Machine-learning estimates, not calculations

ML-HSE06 predicts that Ag in place of one Hf atom next to Sc on the Hf site in m-HfO2 (remark: shallow levels aren't counted) has a transition level for 0/-1 relative to the VBM of 0.86 eV.

ML-estimated HSE06 predicts that Sn on the Zr sublattice with Sr on the Zr sublattice as its nearest neighbour in monoclinic ZrO2 (remark: shallow levels aren't counted) has a +1/0 level relative to the VBM of 0.41 eV.

estimated HSE06 predicts that a Cl_O substitution next to an iron atom occupying an aluminum site in α-Al2O3 (remark: shallow levels aren't counted) has a (0/-1) level measured from the valence band maximum of 6.84 eV.